These calculated values have been blurred a little, so none is exact

At the approximate HSE06 level, the complex formed by nitrogen replacing oxygen and tin replacing indium (N_O–Sn_In) in InGaZnO4 (P2/m) (chemically ordered alloy) shows an association energy for E_F at midgap (> 0 is attractive) of -0.02 eV. At the approximate HSE06 level, F on O's site next to Sn on Hf's site in monoclinic HfO2 (P21/c) shows an association energy for neutral pair from neutral constituents (> 0 is attractive) of 1.03 eV. According to approximate HSE06, the complex formed by nitrogen replacing oxygen and a hydrogen interstitial (N_O–H_i) in MgO has an association energy for neutral pair from neutral constituents (> 0 is attractive) of 5.41 eV. At the approximate HSE06 level, the complex formed by a missing sulfur atom and a missing sulfur atom (V_S–V_S) in 2H-WS2 shows an association energy for neutral pair from neutral constituents (> 0 is attractive) of 0.33 eV. According to approximate HSE06, the complex formed by boron replacing silicon and a hydrogen interstitial (B_Si–H_i) in alpha-quartz SiO2 has an association energy for neutral pair from neutral constituents (> 0 is attractive) of 6.09 eV. At the approximate HSE06 level, the complex formed by a substitutional aluminum atom and a substitutional boron atom (Al_C–B_C) in C (Fd-3m) shows an association energy for (Al_C-B_C)^× from Al_C^• + B_C′ (> 0 is attractive) of 2.65 eV. According to approximate HSE06, the complex formed by yttrium replacing aluminum and a hydrogen interstitial (Y_Al–H_i) in AlN has an association energy for (Y_Al-H_i)^• from Y_Al^× + H_i^• (> 0 is attractive) of 0.68 eV. According to approximate HSE06, the complex formed by gallium replacing germanium and a missing oxygen atom (Ga_Ge–V_O) in tetragonal GeO2 has an association energy for (Ga_Ge-V_O)′ from Ga_Ge′ + V_O^× (> 0 is attractive) of 0.01 eV. According to approximate HSE06, Al on Si's site next to Ti on Hf's site in HfSiO4 (I41/amd) has an association energy for (Al_Si-Ti_Hf)^• from Al_Si^• + Ti_Hf^× (> 0 is attractive) of 0.12 eV. At the approximate HSE06 level, the complex formed by a missing beryllium atom and a missing oxygen atom (V_Be–V_O) in bromellite (BeO) shows an association energy for (V_Be-V_O)^• from V_Be′ + V_O^•• (> 0 is attractive) of 2.72 eV. According to approximate HSE06, the complex formed by tantalum replacing hafnium and yttrium replacing hafnium (Ta_Hf–Y_Hf) in HfZrO4 (Pc) (chemically ordered alloy) has an association energy for (Ta_Hf-Y_Hf)^• from Ta_Hf^• + Y_Hf^× (> 0 is attractive) of 0.15 eV. At the approximate HSE06 level, the complex formed by a substitutional platinum atom and a substitutional tin atom (Pt_Si–Sn_Si) in Si shows an association energy for neutral pair from neutral constituents (> 0 is attractive) of 0.35 eV. At the approximate HSE06 level, Sb on Ge's site next to Si on Ge's site in diamond-cubic Ge (Fd-3m) shows an association energy for (Sb_Ge-Si_Ge)^• from Sb_Ge^• + Si_Ge^× (> 0 is attractive) of -0.54 eV. At the approximate HSE06 level, the complex formed by calcium replacing gallium and germanium replacing gallium (Ca_Ga–Ge_Ga) in GaN shows an association energy for (Ca_Ga-Ge_Ga)^× from Ca_Ga′ + Ge_Ga^• (> 0 is attractive) of 0.44 eV. At the approximate HSE06 level, the complex formed by yttrium replacing zirconium and yttrium replacing zirconium (Y_Zr–Y_Zr) in zircon (ZrSiO4) shows an association energy for neutral pair from neutral constituents (> 0 is attractive) of 0.18 eV. According to approximate HSE06, the complex formed by zirconium replacing indium and a missing indium atom (Zr_In–V_In) in c-In2O3 (remark: Zr_In–v_In(+2) can rearrange into a lower defect; the host may rearrange around Zr_In–v_In(+2); the host may rearrange around v_In(+1)) has an association energy for (Zr_In-V_In)^•• from Zr_In^• + V_In^• (> 0 is attractive) of 0.65 eV. According to approximate HSE06, interstitial H next to interstitial H in rhombohedral LaAlO3 (R-3c) has an association energy for E_F at the CBM (> 0 is attractive) of 0.26 eV. At the approximate HSE06 level, the complex formed by nitrogen replacing sulfur and nitrogen replacing sulfur (N_S–N_S) in 2H-MoS2 shows an association energy for (N_S-N_S)^× from N_S^× + N_S^× (> 0 is attractive) of 0.69 eV. At the approximate HSE06 level, Ga on Zn's site next to Mg on Zn's site in wurtzite ZnO (P63mc) shows an association energy for (Ga_Zn-Mg_Zn)^• from Ga_Zn^• + Mg_Zn^× (> 0 is attractive) of -0.18 eV. At the approximate HSE06 level, F on C's site next to vanadium (V, which isn't a vacancy) on Si's site in 4H-SiC (P63mc) shows an association energy for (F_C-vanadium_Si)^••• from F_C^••• + vanadium_Si^× (> 0 is attractive) of 0.91 eV. According to approximate HSE06, the complex formed by nitrogen replacing selenium and nitrogen replacing selenium (N_Se–N_Se) in ZnSe has an association energy for neutral pair from neutral constituents (> 0 is attractive) of 0.24 eV. At the approximate HSE06 level, the complex formed by aluminum replacing scandium and a missing oxygen atom (Al_Sc–V_O) in cubic Sc2O3 shows an association energy for neutral pair from neutral constituents (> 0 is attractive) of 0.44 eV. According to approximate HSE06, the complex formed by a fluorine interstitial and a fluorine interstitial (F_i–F_i) in monoclinic ZrO2 (remark: the host may rearrange around F_i–F_i(0); the host may rearrange around F_i(0); F_i can rearrange into a lower defect) has an association energy for neutral pair from neutral constituents (> 0 is attractive) of 1.42 eV. According to approximate HSE06, the complex formed by calcium replacing aluminum and calcium replacing aluminum (Ca_Al–Ca_Al) in sapphire (Al2O3) (remark: the host may rearrange around Ca_Al–Ca_Al(+2)) has an association energy for (Ca_Al-Ca_Al)^•• from Ca_Al^• + Ca_Al^• (> 0 is attractive) of 0.57 eV.